Q: What does ML-r2SCAN+rVV10 give for O₈H₈Cl₂P₂ [P2₁/c]?
A: The predicted band gap is 6.15 eV.

Q: What does ML-r²SCAN give for Y₄Pd₃Ag [Pmm2]?
A: The predicted band gap is 0.00 eV.

Q: What does ML-r2SCAN+rVV10 give for Na₄Sn₃GeP₄ [R3m]?
A: The predicted band gap is 0.75 eV.

Task: estimate the ML-r²SCAN result for SrEu₂(BO₃)₂ [C2/m].
Answer: predicted band gap 0.17 eV